# Output of a DFT surrogate for known or invented materials

Within ML-DFT (r2SCAN), hexagonal Nb3TiTe6 [P6_322] is found to have a ⟨ε_2^inter⟩ (800–2500 nm) of 11.3.
Within ML-DFT (r2SCAN), GaSnPS4 [I4/mcm] (at 300 K) is found to have a lattice part of the thermal conductivity along c of 1.44 W m⁻¹ K⁻¹.
Within ML-DFT (r2SCAN), tetragonal Hf2La2O5Se2 [I4/mmm] (calculated at 300 K) is found to have a thermal-conductivity-weighted median phonon lifetime of 17.0 ps.
rhombohedral TaK3TeO3 [R3m] was studied in ML-r²SCAN+rVV10, where its hole effective mass in the ab plane equals 4.9 m_0.
cubic RhLa3Mg [Pm-3m] was studied in ML-DFT (r2SCAN), where its λ × ρ_0 equals 15.5 ×10⁻¹⁶ Ω m².
tetragonal yttrium oxyiodide [P4/nmm] was studied in ML-r²SCAN+rVV10, where its hole effective mass in the ab plane equals 0.75 m_0.
Within ML-r²SCAN+rVV10 and r²SCAN, rhombohedral Sr3P2Te2S4 [R-3m] is found to have an effective mass of the hole polaron of 2.23 m_0.
Within ML-r²SCAN+rVV10 shifted to the HSE06 gap, triclinic CuInCsSiTe4 [P-1] is found to have a direct absorption edge (α = 10 μm⁻¹) of 2.39 eV.
Ag vacancy in Ag2SiSeS2 [Imm2] (in the growth that favours it most) was studied in ML-r²SCAN+rVV10 with HSE06 band edges (remark: further charges may be stable), where its ΔE_f(q = 0) with the Fermi energy at the VBM equals 0.71 eV.
NaLiEr2Mo4O16 [P21/m] was studied in ML-DFT (r2SCAN), where its C12 equals 42 GPa.
hexagonal Be2Ni [P6_3/mmc] was studied in ML-DFT (r2SCAN), where its hyperbolic bandwidth equals 0.000 eV.
monoclinic Fe3Rh2Mg [C2/m] was studied in ML-DFT (r2SCAN), where its ρλ product along the least favorable axis equals 18.2 ×10⁻¹⁶ Ω m².
rhombohedral Sc8P3Te4S [R-3m] was studied in ML-DFT (r2SCAN), where its C13 equals 51 GPa.
Within ML-DFT (r2SCAN), WCu4Ga3 [P4/mmm] is found to have a magnon bandwidth W of 271 meV.
Ca4Mn3O10 [Pbca] was studied in ML-r²SCAN+U, where its m*_DOS,h equals 9.2 m_0.
CdS(110) (F-43m) on a SnF3(100) (Fm-3m) substrate was studied in ML-r²SCAN+rVV10, where its potential step due to the interface dipole equals -0.28 eV.